Surrogate-model predictions

crystal; case; functional; binding energy for E_F pinned at mid-gap [eV]
tetragonal SnO; Si occupying one Sn site as a nearest neighbour of Ti substituting for Sn; surrogate HSE06; 0